A fitted model's guesses for possibly hypothetical materials

[ML-r²SCAN+rVV10] 92.3Ta2O5–7.7TiO2 glass (mol%) (remark: a learned potential made the glass): Young's modulus = 93 GPa
[ML-r2SCAN meta-GGA] ScTi63 (Fmm2): shear modulus = 53 GPa